| compound | space group | system | method | remark | result |
|---|---|---|---|---|---|
| SrTi<sub>2</sub>O<sub>5</sub> | C2, monoclinic | Sr vacancy diffusion, ion charge: 2, path: the easiest | ML-HSE06 on a learned potential's paths | - | diffusion barrier 2.6 eV |
| a-BTe (atomic ratio B:Te = 5:95) | - | - | ML-r²SCAN | a learned potential made the glass | static dielectric constant 36 |
| Sr<sub>3</sub>Ag<sub>3</sub>AlTe<sub>6</sub> | Cmc2<sub>1</sub>, orthorhombic | - | ML-r²SCAN+rVV10 | - | formation enthalpy -1.0 eV/atom |
| MoZn<sub>4</sub> | Fmmm, orthorhombic | (117) facet | ML-r²SCAN | - | surface energy γ 1.5 J/m2 |
| MgScNb<sub>2</sub>N<sub>5</sub> | P2/m, monoclinic | (101) facet, from the bulk band edges | ML-r²SCAN | - | ionization potential 4.9 eV |
| PrB<sub>6</sub> | Pm-3m, cubic | neutral Pr vacancy defect (Vac<sub>Pr</sub>), μ_Pr at the Pr-rich limit | ML-r²SCAN | - | ΔE<sub>f</sub> 3.9 eV |
| Tm<sub>3</sub>AgSn<sub>3</sub> | C2/m, monoclinic | - | ML-r²SCAN | - | intraband plasma frequency 2.3 eV |
| Fm-3m Cu(100) on Ibam GeSe2(110), fit 4 | - | - | ML-r²SCAN+rVV10 with HSE06 band edges | this method failed a lab check | n-type barrier height 0.3 eV |
| Cs2LiYbCl6 | Fm-3m | - | ML-r²SCAN+rVV10 | - | hole mass 3.1 m_0 |
| Y<sub>3</sub>Al<sub>5</sub>O<sub>12</sub> | C2/c, monoclinic | - | ML-r²SCAN | - | shear modulus of elasticity 86 GPa |
| Zr<sub>4</sub>Fe<sub>5</sub>W | P-3m1, trigonal | - | ML-r²SCAN | - | intraband plasma frequency 2.4 eV |
| WP2 on Si(001), with segregated Ca | - | - | ML-r²SCAN with HSE06 band edges | this method failed a lab check | n-type barrier height 0.3 eV |
| SrGa5Ag3Se8S2 | P-1 | neutral Se vacancy, Se-rich | ML-r²SCAN+rVV10 | - | ΔE<sub>f</sub> 2.1 eV |
| Ga7PC6 | R3 | - | ML-r²SCAN | - | r2SCAN electronic dielectric constant 9 |
| Ti8Sn2Te | C2/m | Te and Sn on each other's sites, charge: 0 | ML-r²SCAN+rVV10 | - | energy cost of swapping two nearby atoms 0.4 eV |
| a-Al–Y–Si–Ta–O (14.9 at.% Al, 12.6 at.% Y, 5.2 at.% Si, 4.5 at.% Ta and 62.8 at.% O) | - | - | ML-r²SCAN | a learned potential made the glass | formation energy E<sub>f</sub> -3.3 eV/atom |
| Lu2S3 | P21/m | (10-2) surface, from the bulk band edges | ML-r²SCAN+rVV10 | - | ionization potential 6.4 eV |
| Zr<sub>7</sub>Nb<sub>21</sub>Al<sub>6</sub>Zn | P6<sub>3</sub>mc, hexagonal | zirconium–niobium anti-site defect pair, charge: 0 | ML-r²SCAN | - | energy cost of swapping two nearby atoms -0.2 eV |
| ThCu<sub>5</sub>Te<sub>4</sub>S<sub>3</sub> | P-6m2, hexagonal | - | ML-r²SCAN | - | estimated band-gap energy 0.0 eV |
| InNbO<sub>4</sub>(11-1) [P2/c]/HgI<sub>2</sub>(001) [P4<sub>2</sub>/nmc] | - | - | ML-r²SCAN+rVV10 | this method failed a lab check | work of separation (WoS) 0.3 J/m2 |
| ZnNbF<sub>6</sub> | P4<sub>2</sub>nm, tetragonal | - | ML-r²SCAN | - | r2SCAN electronic dielectric constant 2.4 |
| ordered Ba<sub>0.5</sub>Ca<sub>0.5</sub>S | P-3m1, trigonal | C substituting for S (C<sub>S</sub>) | ML-DD-RSH-CAM | further charges may be stable | (0/-) CTL above the VBM 2.8 eV |
| HfCuIn | Pnma, orthorhombic | copper–indium anti-site defect pair, charge: 0 | ML-r²SCAN | - | energy cost of swapping two nearby atoms 1.0 eV |
| Li<sub>2</sub>Ce<sub>6</sub>Zr<sub>3</sub>Ti<sub>3</sub>O<sub>25</sub> | P4/mmm, tetragonal | (113) facet, from the bulk band edges | ML-r²SCAN | - | ionization potential 6.6 eV |
| La<sub>9</sub>Mg<sub>6</sub>Rh<sub>10</sub> | P-3m1, trigonal | - | ML-r²SCAN | - | formation enthalpy -0.6 eV/atom |
| Ba<sub>2</sub>RuAuN | P4/mmm, tetragonal | - | ML-r²SCAN | - | shear modulus of elasticity 31 GPa |
| LaBO<sub>3</sub>(101) [Pnma]/K<sub>2</sub>SO<sub>4</sub>(001) [Pnma] | - | - | ML-r²SCAN+rVV10 | this method failed a lab check | work of separation (WoS) 0.8 J/m2 |
| SrIn<sub>2</sub>AsN | Pnma, orthorhombic | - | ML-r²SCAN+rVV10 | - | shear modulus of elasticity 41 GPa |
| a-Si–La–Ta–O (25.2 at.% Si, 6.5 at.% La, 2.4 at.% Ta and 66 at.% O) | - | - | an ML model of a learned potential | - | mass density 3.3 g cm⁻³ |
| tetragonal ZrO<sub>2</sub> | - | Co substituting for Zr (Co<sub>Zr</sub>), in the growth regime where the defect forms most readily | ML-r²SCAN with HSE06 band edges | further charges may be stable | formation energy ΔE<sub>f</sub> with the Fermi level at the center of the bandgap 0.8 eV |
| Gd<sub>2</sub>BiO<sub>2</sub>(001) [I4/mmm]/Bi<sub>2</sub>Se<sub>3</sub>O<sub>10</sub>(110) [C2/c] | - | - | ML-r²SCAN+rVV10 with HSE06 band edges | this method failed a lab check; 4f levels left out | n-type barrier height 1.0 eV |
| Cu<sub>2</sub>ZrO<sub>5</sub> | Fdd2, orthorhombic | - | ML-r²SCAN+U and HSE06 | - | static dielectric constant ε<sub>0</sub> 16 |